Q: What does ML-r2SCAN give for Mo3Ge2 in C2/m, no. 12?
A: The ωp is 3.05 eV.

Q: What does ML-r2SCAN give for Tc3Rh2Pt in P-3m1, no. 164?
A: The ωp is 6.54 eV.

Task: estimate the ML-r2SCAN result for Cu3NiSb2Rh18 in P4/mmm, no. 123.
Answer: ωp 4.04 eV

Q: What does ML-r2SCAN give for ScCr4P2 in P4_2/mnm, no. 136?
A: The ωp is 2.02 eV.

Task: estimate the ML-r2SCAN result for SrRhIrP2 in I-4m2, no. 119.
Answer: ωp 4.06 eV

Q: What does ML-r2SCAN give for La2HfSc2Ti6Cu in Fmmm, no. 69?
A: The ωp is 2.13 eV.

Q: What does ML-r2SCAN give for Sc2Mn5SiB2 in P4/mbm, no. 127?
A: The ħω_p (r²SCAN) is 2.89 eV.

Q: What does ML-r2SCAN give for NaSc4S5 in R-3m, no. 166?
A: The ωp is 3.36 eV.